monoclinic Cu3Cr(PO4)4 (space group Pm, No. 6) by ML-r2SCANh → static dielectric constant 10.9
triclinic InCr(BO3)2 (space group P1, No. 1) by ML-r2SCAN+U and HSE06 → static dielectric constant 9.1
trigonal K6Zn2Te3O11 (space group P321, No. 150) by ML-r2SCAN meta-GGA → static dielectric constant 8.4
orthorhombic SnO(SO4) (space group Pnma, No. 62) by ML-HSE06 hybrid DFT → static dielectric constant 7.7